Values estimated by a neural network for known or invented materials (not simulated directly):

Formula; Space group; Case; Theory; Result
ordered Rb₀.₅K₀.₅InBr₂; P2/m; -; ML-r²SCAN+rVV10; hole mass 2.40 m_e
Li₂AcAsO; Cmcm; -; ML-r2SCAN meta-GGA; hole mass 0.42 m_e
leningradite PbCu₃V₂O₈Cl₂; -; -; ML-r²SCAN+U; hole mass 2.64 m_e
Y₂Hf₆N₄O₉; Cm; -; ML-r2SCAN meta-GGA; hole mass 2.26 m_e
Fr3CsMn2Cl8; P3m1; -; ML-r²SCAN+U+rVV10; hole mass 10.6 m_e
CsScSnSe₃; P2₁/m; -; ML-r²SCAN+rVV10; hole mass 0.90 m_e
PdSc₂HfS₆; R3; -; ML-r2SCAN meta-GGA; hole mass 1.67 m_e
K2TcBr4Cl2; P212121; -; ML-r²SCAN+rVV10; hole mass 4.1 m_e
Nb₂Ga₂GeS₆O₃; Cc; -; ML-r2SCAN meta-GGA; hole mass 5.0 m_e
TiIn2SeO7; Fd-3m; -; ML-r2SCAN meta-GGA; hole mass 1.85 m_e
MgCr₂O₆; C2/m; -; ML-r²SCAN+U; hole mass 5.3 m_e
CaGa2As2O7; R32; -; ML-r2SCAN meta-GGA; hole mass 4.8 m_e
LiPbBiF₈; P6̄m2; -; ML-r2SCAN meta-GGA; hole mass 2.78 m_e
Ac₂Ti₂O₇; P2₁; -; ML-r2SCAN meta-GGA; hole mass 4.3 m_e
Rb₃VO₂S₂; P2₁/c; -; ML-r2SCAN meta-GGA; hole mass 8.7 m_e
Cr₃Ti(PO₄)₆; P1; -; ML-r²SCAN+U; hole mass 7.5 m_e
C14H9CuN6S; P-1; -; ML-r²SCAN+rVV10; hole mass 5.8 m_e
GeOCl₂; Pnna; -; ML-r2SCAN meta-GGA; hole mass 8.3 m_e
Ca₄Mn₂ReClO₁₂; I4₁/acd; -; ML-r²SCAN+U; hole mass 7.7 m_e
ZnGa₂Te₄; Pc; -; ML-r²SCAN+rVV10, without spin-orbit coupling, averaged at 300 K, over all directions; mean hole mass 0.50 mₑ
K2TeSe4; C2/m; carriers: both; ML-HSE06 with spin-orbit coupling where it matters, averaged at 300 K, over all directions; mean hole mass in HSE06 0.63 mₑ
Al₄VTc₃B₄O₁₆; Pnma; -; ML-r²SCAN+U; hole mass 12.0 m_e
Rh₂Cr₃O₁₂; Pbcn; -; ML-r²SCAN+U; hole mass 4.8 m_e
ordered NaGa₀.₅Al₀.₅O₂; I4̄; -; ML-r2SCAN meta-GGA; hole mass 4.4 m_e
C₇H₁₁Cl₄N₂Sb; C2/c; -; ML-r²SCAN+rVV10; hole mass 4.8 m_e
AuScW₂O₈; C2/c; -; ML-r²SCAN, averaged at 300 K, over all directions; mean hole mass 2.94 mₑ
Rb₂AsOF₅; I4mm; -; ML-r2SCAN meta-GGA; hole mass 6.3 m_e
BaPbSi₂O₆; Cmcm; -; ML-r2SCAN meta-GGA; hole mass 4.0 m_e
BiAuBr6; P-1; -; ML-r²SCAN+rVV10; hole mass 2.61 m_e
Cs2AgLuBr6; Fm-3m; -; ML-r²SCAN+rVV10; hole mass 0.91 m_e
K₃Au₃Si₂; R3̄m; -; ML-r²SCAN+rVV10; hole mass 0.61 m_e
LiAsTeO₆; C2; -; ML-r²SCAN+rVV10; hole mass 4.3 m_e